{"formula": "ordered In1.5Ga1.5O4", "sg": "C2/m", "xc": "ML-r²SCAN", "m_h [mₑ]": 2.01}
{"formula": "HgAl2Te4", "sg": "I-42m", "xc": "ML-r²SCAN", "m_h [mₑ]": 0.56}
{"formula": "RbCsCuF6", "sg": "P312", "xc": "ML-r²SCAN", "m_h [mₑ]": 37}
{"formula": "Cs2Rb3Mn2AgSnCl12", "sg": "P-3m1", "xc": "ML-r2SCAN+U+rVV10", "m_h [mₑ]": 1.97}